ML estimates (not calculations)

tetragonal intermetallic SrAg4 (space group I4/mmm), (0 0 1)-oriented surface
functional: ML-r2SCAN
work function Φ: 3.17 eV

hexagonal intermetallic CaAu2Al3 (space group P6/mmm), (20-21)-oriented surface
functional: ML-r2SCAN
work function Φ: 3.98 eV

orthorhombic lanthanum zinc oxide La3ZnO6 (space group Cmc2_1), (1 1 0)-oriented surface
functional: ML-r2SCAN
work function Φ: 4.69 eV

triclinic intermetallic V2Cr13 (space group P-1), (0 0 1)-oriented surface
functional: ML-r2SCAN
work function Φ: 4.53 eV

Ta4Mn (space group I4/m), (121) surface
functional: ML-r2SCAN+rVV10
work function Φ: 4.80 eV

cubic intermetallic AuTa3 (space group Pm-3m), (1 1 0)-oriented surface
functional: ML-r2SCAN
work function Φ: 4.32 eV

MoPd4Ag (space group Pmmm), (100) surface
functional: ML-r2SCAN
work function Φ: 4.81 eV

Ag2Os3In (space group R-3m), (10-17) surface
functional: ML-r2SCAN
work function Φ: 4.48 eV